Machine-learning estimates, not calculations

| Formula | Functional | Remark | Work of separation [J/m²] |
|---|---|---|---|
| CuCl(111)A covered by TlErS$_2$(0001) | estimated r2SCAN+rVV10 | - | 0.33 |
| Au(111) bonded to NaF(110) | estimated r2SCAN+rVV10 | this method failed a lab check: a work of adhesion's change between two substrates | 0.5 |
| CuAl(11$\bar{2}$) covered by ErSb(100) | estimated r2SCAN+rVV10 | - | 1.5 |
| Sb(0001) bonded to PtCoO$_2$(01$\bar{1}$2) | estimated r2SCAN+rVV10 | this method has passed no lab check, and failed one on pairs that react | 0.87 |